crystal	symmetry	case	functional	remark	result
Mo$_2$In$_2$Li$_2$CO$_{12}$	P3m1	-	ML-r2SCAN meta-GGA	-	effective mass of a hole (m*$_h$) 8 m_e
Ga$_2$Pd$_2$Au$_2$Ca	R$\bar{3}$m	-	ML-r2SCAN meta-GGA	-	plasma energy ħω_p 6.0 eV
AgYBaTe$_3$	Cmcm	zirconium replacing yttrium (Zr$_\text{Y}$), at the chemical potential limit most favorable to the defect	ML-r2SCAN+rVV10 with HSE06 band edges	further charges may be stable	energy of defect formation with the Fermi level at the gap centre 0.6 eV
trigonal GeO$_2$(10$\bar{1}$0)/RbLaSe$_2$(10$\bar{1}$4) heterointerface, coincidence cell 2	-	-	ML-r2SCAN+rVV10 with HSE06 band edges	-	VBO (film − the substrate) -2.8 eV